Ra3Zr6Ga6Sn2O28 in P6322 | ML-r2SCAN+rVV10 | bulk elastic modulus 138 GPa
CNSOF5 in P-1 | ML-DFT (r2SCAN) | bulk elastic modulus 8.0 GPa